Approximate values from a learned model for known or invented materials (not calculations).

When the Ce(111)/HfSiO₄(101) (zircon type) interface is calculated with ML-r2SCAN+rVV10 (remark: this method failed a lab check), the work of separation is 1.79 J/m².
We ran ML-r2SCAN+rVV10 with HSE06 band edges on Bi on the N site in Sr₃SbN (P6₃/mmc, No. 194) (remark: further charges may be stable) and found that its transition level above valence band (+1/0) is 0.22 eV.
We ran ML-r2SCAN+rVV10 on non-crystalline Si₀.₇₆Ge₀.₁₂B₀.₁₂O₀.₈₇₁N₀.₇₁₃ (remark: a learned potential made the glass) and found that its formation energy is -1.85 eV/atom.
We ran ML-HSE06 + SOC on In0.5Ga0.5P/InAs on GaAs(001) (remark: this method failed a lab check) and found that its hole barrier from the first layer into the second is -0.80 eV.
We ran ML-r²SCAN on Ti₅Nb₉AgC₁₃ (P4̄3m, No. 215) and found that its phonon-limited resistivity at 300 K is 66 μΩ cm.
We ran ML-r²SCAN on a Nb₃Ga₂/F-terminated diamond(001) Schottky junction and found that its interface energy is -1.81 J/m².
We ran ML-r²SCAN on a neutral Cu vacancy in CaLa₂Cu₂O₆ (I4/mmm, No. 139) (Cu-rich) and found that its formation energy is 1.40 eV.
We ran ML-r2SCAN+rVV10 on Pd and Zn on each other's sites in Ba₂PdZnS₅ (Cmc2₁, No. 36) (charge: 0) and found that its energy to exchange two nearby atoms is 0.66 eV.
When the (131) surface of MoTeSe (Cm) (from the bulk band edges) is calculated with ML-r2SCAN+rVV10, the ionization energy is 5.11 eV.
When Cd on the Cu site in cuprite Cu₂O is calculated with ML-HSE (remark: further charges may be stable), the transition level above valence band (0/-1) is 1.82 eV.
We ran ML-HSE on KPuP2S7 (P3m1) and found that its electronic permittivity is 4.35.
When Sb2Si3O9 (P63/m) is calculated with ML-r²SCAN, the electronic permittivity by r2SCAN is 3.18.
When Sc₃Cu₅Si₃S₃ (C222, No. 21) is calculated with ML-r²SCAN, the plasma frequency is 2.52 eV.
We ran ML-r²SCAN on Zn in Pt at 600 K and found that its free energy of segregation to grain boundaries is 0.01 eV.
We ran ML-r²SCAN on Ge₂₄SbO₄₇ (P1, No. 1) and found that its predicted band gap is 0.72 eV.
When a GaAs/Al₀.₄₃₇₅Ga₀.₅₆₂₅As₀.₇₅P₀.₂₅ heterostructure, (001) orientation, at the in-plane lattice constant of In₀.₁₂₅Al₀.₈₇₅Sb is calculated with ML-HSE06 + SOC (remark: this method failed a lab check), the electron barrier from the first layer into the second is 0.45 eV.
When amorphous Si51Al40Ti9 oxynitride with 32% N is calculated with ML-HSE (remark: a learned potential made the glass), the predicted gap with tail states is 3.29 eV.
When Ca₃P₂O₇ (Cmc2₁, No. 36) is calculated with ML-r2SCAN+U and HSE06, the electronic permittivity is 2.89.
We ran ML-r2SCAN with HSE06 band edges on N on O's site in Cd3ZnO4 (Pmn21) (in the growth that favours it most) (remark: further charges may be stable) and found that its formation energy with Fermi level in mid gap is 3.21 eV.
We ran ML-r2SCAN+rVV10 with HSE06 band edges on a film of rhombohedral Ba₂BiSbO₆(112̄0) on delafossite CuCrO₂(011̄2) and found that its valence offset (film less substrate) is -0.44 eV.
When Mg₂NiTaO₆ (P2₁/c, No. 14) is calculated with ML-r2SCAN+U, the shear modulus is 85 GPa.
When non-crystalline Si₀.₆₇Sc₀.₁₇Al₀.₁₆O₁.₂₄₅N₀.₃₉₃ is calculated with ML-r²SCAN (remark: a learned potential made the glass), the predicted gap with tail states is 3.31 eV.
When Sc₃CrAl₈ (R3m, No. 160) is calculated with ML-r²SCAN, the predicted band gap is 0.00 eV.
We ran ML-r2SCAN with HSE06 band edges on Mg on the In site in In(SeO₃)(OH) (P1̄, No. 2) (in the growth that favours it most) (remark: further charges may be stable) and found that its formation energy with Fermi level in mid gap is 0.24 eV.